# A fitted model's guesses for known or invented materials (not calculations)

[an ML model of a dielectric-dependent hybrid+SOC] β-Al0.75In0.25GaO3–β-(Al0.75Ga0.25)2O3 heterointerface, strained to β-In0.25Ga1.75O3 (010) (remark: this method failed a lab check): band offset CBM(β-Al1.5Ga0.5O3) − CBM(β-Al0.75In0.25GaO3) = 0.87 eV
[ML-DFT (r2SCAN)] GaAl3N4 in #31: static εr = 8.6
[ML-r2SCAN+rVV10] Pm-3m NiAl(110) on Pnma Ru2Si(010) (remark: this method failed a lab check): work of separation = 3.89 J m⁻²
[ML-DFT (r2SCAN)] amorphous tungsten-silicon (55 at.% W and 45 at.% Si) (remark: a learned potential made the glass): ΔE_form = 0.11 eV/atom
[ML-hybrid DFT (HSE06)] Al2AsN in #26: predicted electronic band gap = 1.80 eV
[ML-r2SCAN+rVV10] amorphous B21.4Si15.5O63.1 (remark: a learned potential made the glass): ΔE_form = -2.72 eV/atom
[ML-DFT (r2SCAN)] Zn4Fe4Si7(101) slab in #139: WF = 4.60 eV
[ML-hybrid DFT (HSE06)] Na5(VO4)Se(100) slab in #129, from the bulk band edges: ionization energy = 4.25 eV
[ML-DFT (r2SCAN)] K2Li2HfSe4 in C2/m: mean linear CTE at 300 K = 24.0 ×10⁻⁶ K⁻¹
[ML-DFT (r2SCAN)] AlIrSe3 in #62: incompressibility = 35.7 GPa
[ML-r2SCAN with hybrid band edges] amorphous Zr0.6Al0.4O1.8 on monolayer WS2 (remark: a learned potential made the glass; this method failed a lab check): band offset CBM(Zr0.6Al0.4O1.8) − CBM(WS2) = 1.64 eV
[ML-DFT (r2SCAN)] amorphous Ta25.1Mg3.3Hf1.8O69.7 (remark: a learned potential made the glass): ε(0) = 18.2